Compound	Space group	System	Theory	Remark	Result
hexagonal Mg4Ni2GeSi	P-6m2	-	ML-r2SCAN	-	elastic stiffness constant C33 129 GPa
amorphous 28.9La2O3-51.9HfO2-19.3Sc2O3 (mol%)	-	-	ML-r2SCAN+rVV10	a learned potential made the glass	avg. CN of cations 6.39
I4/mcm CuAl2(110) on I-42m Ag2BaGeS4(110)	-	-	ML-r2SCAN+rVV10 with HSE06 band edges	this method failed a lab check	Φ_Bp 0.76 eV
Fm-3m Ag(110)/Pnnm Ti2Se(100) interface	-	-	ML-r2SCAN+rVV10	-	work function of Ag minus that of Ti2Se 0.32 eV
orthorhombic Ba2RaMnSb2O6	Cmcm	T = 300 K	ML-r2SCAN+U	-	percent 4-phonon contribution to τ⁻¹ of heat-carrying phonons 12.2
orthorhombic CaScNb8Si2B12	Cmmm	-	ML-r2SCAN	-	interband ε_2 averaged over 800–2500 nm 32.6
rhombohedral K7Y15Pu7UO46	R3	-	ML-r2SCAN shifted to the HSE06 gap	-	real part of the refractive index at 589 nm with the electric field perpendicular to c 1.99
orthorhombic Dy3P2S	Immm	-	ML-r2SCAN	-	volume per atom 22.2 Å^3/atom
monoclinic CaMg3NiRhAu8	Cm	-	ML-r2SCAN	-	worst-axis ρ_0λ 22.7 ×10⁻¹⁶ Ω m²
triclinic BaCaTi3In2O12	P-1	-	ML-HSE06	-	electronic polarisability 31.2 Å³ per formula unit
cubic Nb6InTe	Pm-3	-	ML-r2SCAN	-	Fermi velocity v_F (rms) 2.49 ×10⁵ m/s
monoclinic Y2Sc4MoN8	C2/m	-	ML-r2SCAN	-	Young modulus 325 GPa
tetragonal SrY2HfP4	I-4m2	-	ML-r2SCAN	-	solar absorptance α_s (opaque) 62.2 %
tetragonal ordered Cs1.5K0.5Te	P-4m2	-	ML-r2SCAN + spin-orbit coupling	-	r2SCAN E_g w/ SOC 2.13 eV
tetragonal CaLaNi	I4mm	-	ML-r2SCAN	-	volume per atom 29.0 Å^3/atom
Pb(001)/PbO(001) interface	-	-	ML-r2SCAN+rVV10	-	interfacial distance 3.44 Å
tetragonal Mg4Ti3IrO12	P4/m	-	ML-r2SCAN	-	gravimetric heat capacity at constant volume (298 K) 0.582 J/(g K)
Ba5TeS3O	P-1	at 300 K	ML-r2SCAN+rVV10	-	median v_g of heat-carrying phonons 1.83 km s⁻¹
orthorhombic SrIrSb2	Cmcm	-	ML-r2SCAN+rVV10	-	Poisson ratio 0.351
tetragonal RbSnCl3	P42/nmc	-	ML-r2SCAN+rVV10	-	volumetric mass density 3.22 g cm⁻³
P-3m1 CaMg2N2(10-11) on top of P-3m1 Mg3Sb2(10-11)	-	-	ML-r2SCAN+rVV10 with HSE06 band edges	-	ΔE_c (CaMg2N2 relative to Mg3Sb2) 1.71 eV
Zr2GeSc	Amm2	-	ML-r2SCAN	-	optical reflectivity R at 633 nm 53.1 %
LaGaBi	P4/nmm	-	ML-r2SCAN+rVV10	-	density of states at the Fermi energy 0.470 per eV per atom
hexagonal LaLuO3	P63cm	-	ML-r2SCAN	-	binding energy of the hole polaron 300 meV